# ML estimates for real and hypothetical materials

Formula & Method & Remark & Result \\
\hline
a-Zn$_{0.35}$Mg$_{0.27}$Si$_{0.26}$Ga$_{0.12}$O$_x$ & ML-r2SCAN & a learned potential made the glass & ε(0) 9.2 \\
amorphous potassium zirconium oxynitride (K$_{0.68}$Zr$_{0.32}$O$_{0.619}$N$_{0.241}$) & ML-r2SCAN with HSE06's shift & a learned potential made the glass; this method failed a lab check & predicted optical band gap E$_g$ from the Tauc plot 3.11 eV \\